Formula & Symmetry & Case & Theory & Ionization potential (IP) [eV] \\
\hline
SnCe2Se4 & C2/m & (100) surface, from the bulk band edges & ML-HSE & 4.79 \\
Cd8ZnMgS10 & Pbcn & (001) surface, from the bulk band edges & ML-r2SCAN+rVV10 & 6.29 \\
Pa2In4S11 & P-1 & (110) surface, from the bulk band edges & ML-r2SCAN+rVV10 & 6.35 \\
SrCd3B8O16 & P63 & (11-20) surface, from the bulk band edges & ML-HSE & 7.82 \\
Ga2Al3BiSb3As & P1 & (001) surface, from the bulk band edges & ML-HSE & 4.93 \\
HfSrN2 & R-3m & (0001) surface, from the bulk band edges & ML-HSE & 1.89 \\
TlSb2F7 & C2/c & (010) surface, from the bulk band edges & ML-r²SCAN & 7.21 \\
yttrium oxyborate (Y3BO6) & Cmc21 & (530) surface, from the bulk band edges & ML-r²SCAN & 5.71 \\
PdAlF7 & P21/c & (100) surface, from the bulk band edges & ML-HSE & 11.26 \\
C2H14B2N2 & P321 & (11-21) surface, from the bulk band edges & ML-HSE & 7.97 \\
Ba2Se3 & Cmc21 & (010) surface, from the bulk band edges & ML-HSE & 4.49 \\
Rb2CdCl4 & I4/mmm & (001) surface, from the bulk band edges & ML-r2SCAN+rVV10 & 6.31 \\
titanium(IV) oxide (TiO2) & P42/mnm & (100) surface, from the bulk band edges & ML-HSE & 8.50 \\
SnGa2MgN4 & I-42m & (110) surface, from the bulk band edges & ML-HSE & 6.15 \\
yttrium trichloride (YCl3) & Cmcm & (001) surface, from the bulk band edges & ML-r2SCAN+rVV10 & 8.11 \\
ScRbO2 & R-3m & (10-14) surface, from the bulk band edges & ML-r²SCAN & 3.77 \\
chalcopyrite-ordered GaSb0.5As0.5 & - & (110) surface, from the bulk band edges & ML-r2SCAN+rVV10 & 4.88 \\
K3ScBr6 & P21/c & (10-1) surface, from the bulk band edges & ML-r2SCAN+rVV10 & 6.77 \\
Zn3Ba3Se4S2 & Pnma & (101) surface, from the bulk band edges & ML-r2SCAN+rVV10 & 4.90 \\
Sn3Ni4Sb2Se6O30 & C2 & (131) surface, from the bulk band edges & ML-r2SCAN+U & 7.17 \\
AuAgS & P21/m & (101) surface, from the bulk band edges & ML-r²SCAN & 5.49 \\
Zn2PaCaNa12Br22 & C2/m & (20-1) surface, from the bulk band edges & ML-HSE & 5.54 \\
Ac3InO6 & Cmc21 & (110) surface, from the bulk band edges & ML-r²SCAN & 4.87 \\
Mo11La12O36 & P1 & (2-11) surface, from the bulk band edges & ML-r2SCAN+U & 3.88 \\
barium magnesium tetrafluoride (BaMgF4) & C2/c & (11-1) surface, from the bulk band edges & ML-r²SCAN & 7.87 \\
AlBa3O4F & Pnma & (011) surface, from the bulk band edges & ML-r²SCAN & 3.74 \\
Ti9Cs33O34 & R3 & (11-20) surface, from the bulk band edges & ML-r²SCAN & 1.91 \\
Pd2Zn4AlTa3O17 & Cmc21 & (530) surface, from the bulk band edges & ML-r2SCAN+U & 7.22 \\
zinc dihydride (ZnH2) & Pnma & (100) surface, from the bulk band edges & ML-HSE & 6.88 \\
NaBiO2 & C2/c & (001) surface, from the bulk band edges & ML-HSE & 4.63 \\
titanium orthosilicate (TiSiO4) & Pnma & (013) surface, from the bulk band edges & ML-r²SCAN & 8.37 \\
TiAlNaO4 & Pmc21 & (100) surface, from the bulk band edges & ML-HSE & 6.17 \\